| formula | symmetry | system | functional | remark | result |
|---|---|---|---|---|---|
| amorphous N54Zr36Si6La4 oxynitride with 5% N | - | - | ML-r²SCAN | a learned potential made the glass | static dielectric constant 13 |
| amorphous As38Mg38La24 oxide | - | - | ML-r²SCAN | a learned potential made the glass | formation energy -2.8 eV/atom |
| In0.5625Ga0.4375As/In0.75Ga0.25As0.1875P0.8125 on InP(001) | - | - | ML-HSE06 + SOC | this method failed a lab check | hole barrier from the first layer into the second 0.3 eV |
| P | P63/mmc | dilute Al solute | ML-r2SCAN+rVV10 | - | heat of solution from its element 0.2 eV |
| PdSn deposited on ZnO (101̄0) | - | - | ML-r²SCAN | - | interface energy 1.3 J/m² |
| K₂La₂MnNb₂O₁₀ | I4/mmm, No. 139 | - | ML-r²SCAN | - | shear modulus 52 GPa |
| Ba3Mn2TeO9 | P63mc | - | ML-HSE | - | electronic permittivity 4.3 |
| Ge/In₀.₁₂₅Al₀.₇₅Ga₀.₁₂₅As₀.₅₆₂₅Sb₀.₄₃₇₅ heterojunction (substrate: GaAs(001)) | - | - | ML-HSE06 + SOC | this method failed a lab check | hole barrier from the first layer into the second 0.3 eV |
| SrAg₂InGa | Imm2, No. 44 | - | ML-r²SCAN | - | predicted band gap 0.0 eV |
| Ga₈Ge | Fmmm, No. 69 | - | ML-r²SCAN | - | bulk modulus 60 GPa |
| Ca4ZnGaFe2 | P-6m2 | - | ML-DFT-LDA | - | formation energy 0.0 eV/atom |
| amorphous S71Al19Ta10 oxynitride with 30% N | - | - | ML-r²SCAN | a learned potential made the glass | predicted gap with tail states 2.6 eV |